ML estimates for known or invented materials

Q: What does ML-HSE06 give for the (10-14) facet of calcium hafnate (CaHfO3) in R-3 (from the bulk band edges)?
A: The valence band maximum below the vacuum level is 7.69 eV.

Q: What does ML-r2SCAN+rVV10 give for C6H15SSb in P31c?
A: The E_f is -0.13 eV/atom.